Machine-learning estimates, not calculations

Calculations on the delafossite PtCoO₂(0001)/rhombohedral GaF₃(0001) interface with surrogate r²SCAN+rVV10 (remark: this method failed a lab check: work of separation) yield a work of separation W_sep of 2.4 J m⁻².
With surrogate r²SCAN+rVV10, we obtain for I4/mmm La2BiO2(103) on P-4m2 InGaSb2(112) [zincblende (110)] (remark: this method failed a lab check: work of separation) a work of separation W_sep of 0.7 J m⁻².
Calculations on the bcc K(111)/hexagonal Dy(0001) interface with surrogate r²SCAN+rVV10 yield a work of separation W_sep of 0.6 J m⁻².
With surrogate r²SCAN+rVV10, we obtain for Si-terminated W₅Si₃(110) (W5Si3 type) with a Pd(001) overlayer (remark: this method has passed no lab check, and failed one on pairs that react) a work of separation W_sep of 4.1 J m⁻².